Learned estimates of DFT results for real and hypothetical materials:

AlRhSe$_{3}$ (Cmc2$_{1}$, orthorhombic) by ML-r2SCAN+rVV10 => predicted minimum direct band gap 1.22 eV
Sc2FeAs3Se3O21 (P21) by ML-r2SCAN+U+rVV10 => predicted minimum direct band gap 2.90 eV
NaSi$_{13}$C$_{12}$H$_{9}$ (P1, triclinic) by ML-DFT-r2SCAN => predicted minimum direct band gap 3.13 eV
RbPdCoAlSnS$_{5}$ (P222$_{1}$, orthorhombic) by ML-DFT-HSE06 => predicted minimum direct band gap 1.99 eV
Hf$_{3}$Mg$_{3}$Zn$_{4}$CdSe$_{14}$ (I$\bar{4}$m2, tetragonal) by ML-DFT-HSE06 => predicted minimum direct band gap 1.82 eV
YAlN$_{2}$ (Pna2$_{1}$, orthorhombic) by ML-DFT-HSE06 => predicted minimum direct band gap 3.89 eV
Ge$_{2}$O$_{3}$(TeO$_{3}$) (R$\bar{3}$c, rhombohedral) by ML-DFT-r2SCAN => predicted minimum direct band gap 3.21 eV
Sb2TiSe4 (P-1) by ML-DFT-HSE06 => predicted minimum direct band gap 0.92 eV
Sb2Te2S (R-3m) by ML-r2SCAN+D4 => predicted minimum direct band gap 0.34 eV
Li2CaLu2Ta2ZrO12 (I41/acd) by ML-DFT-r2SCAN => predicted minimum direct band gap 3.94 eV
Rb(NH$_{3}$)Cl (Cmc2$_{1}$, orthorhombic) by ML-DFT-HSE06 => predicted minimum direct band gap 6.02 eV
RbNaMg$_{2}$As$_{2}$ (P4mm, tetragonal) by ML-r2SCAN+rVV10 => predicted minimum direct band gap 1.47 eV
CaTlO2I (I4mm) by ML-r2SCAN+rVV10 => predicted minimum direct band gap 1.47 eV
Na$_{2}$MnBr$_{6}$ (P2$_{1}$/c, monoclinic) by ML-r2SCAN+U+rVV10 => predicted minimum direct band gap 0.59 eV
Rb$_{4}$BaSrTe$_{2}$S$_{2}$ (P2$_{1}$/c, monoclinic) by ML-DFT-HSE06 => predicted minimum direct band gap 2.92 eV
HgCa4Te5 (I-4) by ML-r2SCAN+rVV10 => predicted minimum direct band gap 2.15 eV
MgF$_{2}$ (P$\bar{6}$2m, hexagonal) by ML-DFT-HSE06 => predicted minimum direct band gap 9.16 eV
CON$_{2}$S$_{2}$ (P2$_{1}$2$_{1}$2$_{1}$, orthorhombic) by ML-DFT-HSE06 => predicted minimum direct band gap 3.39 eV
KCrTiS4 (Cm) by ML-DFT-r2SCAN => predicted minimum direct band gap 0.81 eV
Sr$_{2}$LuO$_{3}$(O$_{2}$) (Cm, monoclinic) by ML-DFT-r2SCAN => predicted minimum direct band gap 0.98 eV
CoIn$_{2}$F$_{6}$ (P$\bar{1}$, triclinic) by ML-r2SCANh => predicted minimum direct band gap 3.13 eV
Zn$_{4}$ZrN$_{4}$ (Pnnm, orthorhombic) by ML-DFT-r2SCAN => predicted minimum direct band gap 1.33 eV
CsLuMnSe3 (Cmcm) by ML-DFT-HSE06 => predicted minimum direct band gap 3.05 eV
Y$_{3}$PuO$_{4}$Br$_{4}$ (Pmm2, orthorhombic) by ML-DFT-r2SCAN => predicted minimum direct band gap 0.77 eV